Estimated by a model fitted to DFT

Compound & Space group & System & Functional & Remark & +2/+1 level relative to the VBM [eV] \\
\hline
monoclinic HfO2 & P21/c & Na_Hf-V_O complex & ML-estimated HSE06 & shallow levels aren't counted & 0.36 \\